Estimates for ideal, clean interfaces

Formula & Functional & Remark & Work of separation [J/m2] \\
\hline
bcc Mo (100) deposited on α-Ti₃SiC₂ (101̄2) & ML-predicted r²SCAN+rVV10 & - & 4.6 \\
orthorhombic SrNbO₃ (010) deposited on cubic PtP₂ (100) & ML-predicted r²SCAN+rVV10 & this method failed a lab check: work of separation & 2.25 \\
fcc Au (110) deposited on trigonal Zr₅Te₆ (112̄0) & ML-predicted r²SCAN+rVV10 & - & 1.97 \\
orthorhombic Si₂N₂O (100) deposited on cubic K₂SiF₆ (111) & ML-predicted r²SCAN+rVV10 & - & 0.29 \\
Cmcm CaTi2O4(010) on Pmmn Ag3Sn(100) & ML-predicted r²SCAN+rVV10 & - & 1.61 \\
cubic Na₂Se (111) deposited on cubic SnF₃ (111) & ML-predicted r²SCAN+rVV10 & - & 0.7 \\
F-43m CdS(110) on Ia-3d Y3Al5O12(110) & ML-predicted r²SCAN+rVV10 & - & 1.32 \\
marcasite-type CuSe₂ (101) deposited on hexagonal Pm (0001) & ML-predicted r²SCAN+rVV10 & - & 3.41 \\